Estimates, from a fitted model

# ML-estimated bulk modulus [GPa]; ML-estimated atomic volume [Å³ per atom]; ML-estimated formation energy [eV/atom]; ML-estimated thermal expansion coefficient [10⁻⁶/K]
RhN2 | 306 8.89 0.20 4.9
W0.85Nb0.15H1.5 | 203 8.24 0.04 9
PIO (Pmmn) | 14.5 26.4 -0.86 23
Co4KGe12 | 93 17.05 -0.13 15
B2Se3 | 18.3 22.0 -0.23 17
CCo | 267 8.18 0.11 9
Cu2RuO4 | 162 10.59 -0.92 8
K2Si3O7 | 65 13.91 -2.97 15
TmSrIO2 (I4/mmm) | 56 21.0 -3.20 16
Bi0.8Sb1.2O3 | 39.8 16.55 -1.39 12
In2S5 | 27.4 23.5 -0.51 13
europium pyrosilicate (Eu2Si2O7) | 129 12.97 -3.37 5.9
Eu6V2Pb3O17 | 99 14.91 -2.80 9
SeCl6 | 8.6 27.6 -0.31 36
SrLi2Dy2IrO7 | 117 12.13 -2.71 12
Ru4Co2GaInO11 | 193 10.83 -1.37 8
Hg0.9Mn0.1S | 52 23.9 -0.32 10
Bi2FeO4 (P42/mbc) | 54 15.61 -1.36 9
Fe4CeO12 | 104 11.70 -1.65 9
Cd2Ge | 59 22.7 0.01 18
ferrous selenate (FeSeO4) | 55 13.06 -1.18 12
Sm1.84Bi0.16Ir2O7 | 197 12.47 -2.20 7.3
PrLuGe2IrRu | 129 19.23 -0.85 10
NiSb3 | 88 23.1 -0.17 12